| Crystal | Space group | System | Functional | Result |
|---|---|---|---|---|
| intermetallic Ag6ZnAl | P-31m | - | ML-r2SCAN meta-GGA | predicted band-gap energy 0.00 eV |
| Hf4B2N3 | P-3m1 | neutral Hf vacancy, Hf-rich | ML-r2SCAN meta-GGA | formation energy 3.41 eV |